ML-r2SCAN+rVV10, against HSE06's band edges predicts that a phosphorus-on-oxygen substitution (P_{O}) in zinc metasilicate [R-3] has a distance of the deepest charge transition level from the closer band edge of 2.88 eV.